Estimates from a network trained on simulations for possibly hypothetical materials:

ML-r2SCAN meta-GGA run on U7Fe6Ge7Pb [P4/mmm] finished: free-carrier plasma frequency = 2.01 eV
ML-r2SCAN meta-GGA run on W15NbN16 (tungsten niobium nitride) [Im-3m] finished: estimated Eg = 0.00 eV
ML-HSE06, on the structure from r²SCAN run on K2ZrS3 (potassium zirconium sulfide) [C2/m] finished: high-frequency dielectric constant (HSE06) = 4.68
ML-r²SCAN+U run on Mn2O2(TeO3) [P21/c], neutral Te vacancy, Te-rich finished: formation energy = 4.15 eV
ML-r2SCAN meta-GGA run on GaLaO3 [R-3c], temperature: 300 finished: mean κ_lat at 300 K with no phonon–isotope scattering (r2SCAN phonon BTE) = 3.5 W/m-K
ML-r²SCAN+rVV10 run on amorphous (HfO2)0.91(SrO)0.05(SiO2)0.04 (remark: a learned potential made the glass) finished: mass per unit volume = 8.95 g/cm³
ML-r²SCAN and HSE06 run on LaAs3O9 [C2221] finished: static relative permittivity = 8.6
ML-r²SCAN+rVV10 with HSE06 band edges run on YMgAlS4 (yttrium magnesium aluminum sulfide) [Imma], Al vacancy, in the growth that favours it most (remark: further charges may be stable) finished: formation energy with the Fermi level at midgap = 2.66 eV
ML-r²SCAN+rVV10 run on amorphous Zr62Nb28Ge10 oxide (remark: a learned potential made the glass) finished: elastic modulus (E) = 113 GPa
ML-r²SCAN+rVV10 run on single-layer SnS on a TaSe2 electrode finished: unrelaxed interfacial cleavage energy = 0.38 J/m²
ML-r²SCAN+rVV10 run on single-layer WSSe (S side down) on a Tl(10-10) electrode finished: unrelaxed interfacial cleavage energy = 0.41 J/m²
ML-r2SCAN meta-GGA run on NdPt4In [F-43m] finished: bulk modulus = 170 GPa
ML-r²SCAN+rVV10, from the Fermi surface run on Ge2AsTe4 [C2/m] finished: ⟨ħω_p⟩ = 3.36 eV
ML-r2SCAN meta-GGA run on amorphous Al0.61Si0.39O1.254N0.294 (remark: a learned potential made the glass) finished: static k value = 7.49
ML-r²SCAN+U run on Y2CoFeO6 [R-3], (10-11) surface finished: surface energy = 1.76 J/m²
ML-HSE06 hybrid DFT run on Ge2MoO7 [I212121] finished: optical permittivity ε_opt = 3.29
ML-r²SCAN, quasi-harmonic to first order run on Mn3GeC [Pm-3m] finished: r²SCAN orientation-averaged coefficient of linear thermal expansion at 300 K = 12.4 ppm/K
ML-r²SCAN+U run on MgV8Ga2O21 [P2/c] finished: electron effective mass m* = 10.2 mₑ
ML-r²SCAN with HSE06 band edges run on magnesium orthostannate [Imma], antisite Sn on the Mg sublattice (remark: further charges may be stable) finished: transition level ε(0/+1) measured from the VBM = 3.88 eV
ML-r²SCAN+rVV10 run on PtSi4O2N2H10Cl2 [P-1] finished: estimated Eg = 3.59 eV
ML-r²SCAN with HSE06's shift run on melt-quenched amorphous 94HfO₂–3TeO₂–3GeO₂ (mol%) (remark: a learned potential made the glass; this method failed a lab check) finished: estimated band gap energy by the Tauc method = 5.08 eV
ML-r²SCAN+rVV10 run on I4/mmm In(101) on Pnma Ca2Sn(100) (remark: this method failed a lab check) finished: work per unit area to separate the interface into two free surfaces = 1.17 J/m²
ML-r2SCAN meta-GGA run on film of crystalline Nb3InC4 on a-ZrO2, with 7 O/nm² at the interface (remark: a learned potential made the glass; this method failed a lab check) finished: Φm,eff = 4.14 eV
ML-r²SCAN+rVV10 run on AgGa2AsSe2 [I-4m2] finished: αV/3 at 300 K = 5.3 ppm/K
ML-r2SCAN meta-GGA run on ZnGa2AlAs4 (zinc gallium aluminum arsenide) [I-42m] finished: free-carrier plasma frequency = 3.35 eV
ML-RPBE run on ordered Ge0.75Si0.25Te (11-20) [R3m] finished: Ead of H using RPBE = 0.31 eV
ML-r²SCAN+rVV10 run on orthorhombic Cu2MgSiS4(010)/hexagonal CdSe(10-10) interface (remark: this method failed a lab check) finished: work per unit area to separate the interface into two free surfaces = 0.35 J/m²
ML-r²SCAN+rVV10 with HSE06 band edges run on rhombohedral trifluoride-structured AlF3(11−20) with a Ce(001) overlayer finished: electron barrier height = 2.31 eV
ML-r2SCAN meta-GGA run on La3Hf3Cu [Cmcm], (001) surface finished: surface energy = 1.02 J/m²
ML-r²SCAN+rVV10 with HSE06 band edges run on AgMgGaSe3 (silver magnesium gallium selenide) [Cm], substitutional Al on the Mg site, in the growth that favours it most (remark: further charges may be stable) finished: formation energy with the Fermi level at midgap = 0.27 eV
ML-r2SCAN meta-GGA run on a-SiO2/a-HfO2 heterostructure with a ternary oxide interlayer of 50 cation% Be and 50 cation% Ce (remark: a learned potential made the glass; this method failed a lab check; the HfO2 is largely crystalline) finished: ΔVT = -0.318 V
ML-r2SCAN meta-GGA run on Sr10HfTaMn2N13 [P21] finished: r2SCAN high-frequency relative permittivity = 5.95